Values estimated by a neural network for possibly hypothetical materials

* amorphous SiO₂/HfO₂ interface modified by a layer of yttrium oxide: ML-DFT-r2SCAN (remark: a learned potential made the glass; this method failed a lab check; the HfO2 is largely crystalline) threshold-voltage change (ΔV_TH) -0.389 V
* amorphous Al41Zn32Zr27 oxide: ML-DFT-r2SCAN (remark: a learned potential made the glass) static relative permittivity 14.1